Estimates for ideal, clean interfaces

1. I4/mcm Mo5Si3(101) on R-3 Mo3Te4(10-11): ML-predicted r²SCAN+rVV10 separation work 2.31 J m⁻²
2. Pnma NdGaO3(100) on Cmc21 ZrGeTe4(010): ML-predicted r²SCAN+rVV10 separation work 0.45 J m⁻²
3. PaAs(100) on top of TiW(100) [bcc (100)]: ML-predicted r²SCAN+rVV10 separation work 2.7 J m⁻²
4. Ta$_{4}$N$_{5}$(001) on top of PdTe$_{2}$(0001): ML-predicted r²SCAN+rVV10 separation work 1.29 J m⁻²
5. Cr$_{3}$C$_{2}$(001) on top of NaTmS$_{2}$(10$\bar{1}$4): ML-predicted r²SCAN+rVV10 (remark: this method failed a lab check: work of separation) separation work 1.8 J m⁻²
6. I-4 ZnGa2Se4(100) on P4/nmm WO3(001): ML-predicted r²SCAN+rVV10 separation work 0.15 J m⁻²
7. LiCoO2 (10-14) grown on AgCl (100): ML-predicted r²SCAN+rVV10 separation work 0.77 J m⁻²
8. hexagonal GaN(10$\bar{1}$0) on top of SrUO$_{4}$(01$\bar{1}$2): ML-predicted r²SCAN+rVV10 separation work 1.1 J m⁻²